Estimated by a model fitted to DFT

Task: estimate the estimated HSE06 result for a single H interstitial immediately neighbouring the As-on-Hf substitution in monoclinic HfO2 (P21/c) (remark: shallow levels aren't counted).
Answer: transition level above valence band (0/-2) 4.17 eV

Task: estimate the estimated HSE06 result for a vacancy on the O sublattice with the Na interstitial as its nearest neighbour in alpha-quartz SiO2 (P3221).
Answer: charge-conserving binding energy for v_O(+2) + Na_i(+1) → v_O–Na_i(+3) -1.63 eV

Q: What does ML-estimated HSE give for migration of the vanadium interstitial in rhombohedral YOF (R-3m) (charge state +2)?
A: The migration barrier is 2.09 eV.

Q: What does ML-estimated HSE06 give for W substituting for Ga beside a B_Ga substitution in wurtzite GaN (P63mc)?
A: The binding energy (positive if they attract) (B_Ga(0) + W_Ga(+1) → B_Ga–W_Ga(+1)) is 0.27 eV.

Task: estimate the estimated HSE06 result for a Cd_Ga substitution beside C in place of one O atom in β-Ga2O3.
Answer: binding energy for E_F pinned at mid-gap 2.03 eV

Q: What does estimated HSE06 give for an interstitial Fe atom and Cu at an interstitial site side by side in silicon?
A: The energy released by the reaction Cu_i(0) + Fe_i(0) → Cu_i–Fe_i(0) is 0.42 eV.

Task: estimate the ML-HSE06 result for the nearest-neighbour pair of substitutional Ta on the Hf site and the Ti-on-Hf substitution in HfZrO4 (Pc) (an ordered alloy).
Answer: stabilization energy of the pair in Ta_Hf(-3) + Ti_Hf(-2) → Ta_Hf–Ti_Hf(-5) -0.62 eV

Task: estimate the estimated HSE06 result for the nearest-neighbour pair of the Sn-on-Si substitution and Si on the C sublattice in 4H-SiC (P63mc).
Answer: binding energy for E_F pinned at the valence band's top 0.14 eV

Task: estimate the surrogate HSE06 result for In on the Zr sublattice next to P on the Zr sublattice in monoclinic ZrO2 (remark: shallow levels aren't counted).
Answer: ε(-2/-4) − E_V 5.06 eV

Task: estimate the surrogate HSE06 result for Be on Al's site next to interstitial Cl in θ-Al2O3 (remark: shallow levels aren't counted).
Answer: +2/+1 charge-state transition energy above the VBM 0.18 eV

Task: estimate the ML-HSE06 result for Ge on Si's site next to Zr on Si's site in β-Si3N4 (P63/m).
Answer: binding energy (positive if they attract) (Ge_Si(0) + Zr_Si(0) → Ge_Si–Zr_Si(0)) -0.05 eV

Task: estimate the estimated HSE06 result for the Mn_B-Nb_B pair in h-BN (P63/mmc) (remark: shallow levels aren't counted).
Answer: transition level for 0/-1 relative to the VBM 3.64 eV

Q: What does ML-predicted HSE06 give for the Te-on-N substitution directly beside the Mn_Al substitutional defect in wurtzite AlN (P63mc)?
A: The binding energy of the -1 complex is 1.29 eV.

Q: What does ML-predicted HSE06 give for the nearest-neighbour pair of Na on the Cd sublattice and the C interstitial in cubic CdTe (remark: shallow levels aren't counted)?
A: The +1/-1 charge-state transition energy above the VBM is 0.86 eV.

Q: What does surrogate HSE06 give for the C_La-Na_i pair in hexagonal La2O3?
A: The complex binding energy for total charge +4 is 0.36 eV.

Q: What does estimated HSE06 give for substitutional potassium on the scandium sublattice paired with substitutional tantalum on the scandium sublattice in C-type Sc2O3?
A: The binding energy (positive if they attract) (K_Sc(+1) + Ta_Sc(+2) → K_Sc–Ta_Sc(+3)) is -0.11 eV.

Q: What does ML-estimated HSE06 give for interstitial F beside substitutional Ge on the Ce sublattice in ceria (CeO2) (Fm-3m)?
A: The complex binding energy, Ge_Ce(-2) + F_i(-1) → Ge_Ce–F_i(-3) is 0.23 eV.

Task: estimate the ML-HSE06 result for the Sr_Ga-Ti_Zn pair in crystalline InGaZnO4, with Ga and Zn ordered in rows (remark: shallow levels aren't counted).
Answer: transition level below conduction band (+2/+1) 2.84 eV